{"formula": "La8P3NSe4", "sg": "P-3m1", "xc": "ML-r²SCAN+rVV10", "ε″ (interband, 2 eV)": 1.37}